ML-HSE predicts that Ca2AgZn7 [P-4m2] has an estimated E_g of 0.00 eV.
an ML model of an optimally tuned hybrid gives Te4O9 [R-3c] an estimated E_g of 4.33 eV.
ML-HSE predicts that SrAl3Cd2InAu5 [I-4] has an estimated E_g of 0.00 eV.
ML-HSE gives Lu6IrO12 [R-3] an estimated E_g of 1.97 eV.
ML-HSE predicts that PbZnBP2O9 [P-1] has an estimated E_g of 2.07 eV.
ML-HSE gives K3AsO3S [R3c] an estimated E_g of 4.79 eV.
ML-HSE predicts that CuGaZrSe3 [Cmcm] has an estimated E_g of 0.78 eV.
ML-HSE gives Cs3BeF5 [I4/mcm] an estimated E_g of 8.01 eV.
ML-HSE gives Ti6In4Ni9Ag2 [P-4m2] an estimated E_g of 0.00 eV.
ML-DD-r2SCANH with spin-orbit coupling gives Y5Nb9Co6O45 [Fdd2] an estimated E_g of 2.31 eV.
ML-HSE gives C13H7Cl3O2 [P-1] an estimated E_g of 3.52 eV.
ML-G0W0 with spin-orbit coupling gives HgAlSbTe [Pmn21] an estimated E_g of 0.93 eV.